Rough figures, taken from calculations and perturbed at random

| Compound | Symmetry | Case | Theory | Remark | Binding energy (attraction positive) for C_O(+4) + Ti_Hf(0) → C_O–Ti_Hf(+4) [eV] |
|---|---|---|---|---|---|
| o-HfO2 | Pca21 | C on O's site next to Ti on Hf's site | approximate HSE06 | the host may rearrange around C_O–Ti_Hf(+4); the host may rearrange around C_O(+4) | 1.59 |